# Predictions of a model fitted to DFT

ML-HSE06 predicts that HgSnTeO$_6$ in No. 149 has an estimated band gap of 2.07 eV.

ML-HSE06 gives LiYSi$_2$O$_6$ in No. 2 an estimated band gap of 6.90 eV.

ML-HSE06 predicts that La$_2$YAs$_3$ in No. 71 has an estimated band gap of 0.00 eV.

ML-HSE06 predicts that Nd$_3$GdO$_4$F$_4$ in No. 25 (remark: 4f levels left out) has an estimated band gap of 6.25 eV.

ML-HSE06 predicts that Cs$_2$Mn$_2$(P$_2$O$_7$)F$_2$ in No. 2 has an estimated band gap of 5.09 eV.

ML-HSE06 gives TiWFe$_4$Al$_2$ in No. 141 an estimated band gap of 1.18 eV.

ML-G0W0 with spin-orbit coupling gives Rb$_2$YBiS$_4$ in No. 10 an estimated band gap of 2.82 eV.

ML-HSE06 predicts that Sc$_2$NpO$_6$ in No. 136 has an estimated band gap of 3.81 eV.